Estimates from a network trained on simulations for known or invented materials (not first-principles results)

AcBiO3 (C2/c); ML-r²SCAN; refractive index: 2.03
BeZnO2 (Pna21); ML-r²SCAN; refractive index: 1.88
Li2CoO3 (Cmce); ML-r2SCAN+U and HSE06; refractive index: 2.35
Sr2GaGeP (C2); ML-r²SCAN; refractive index: 3.57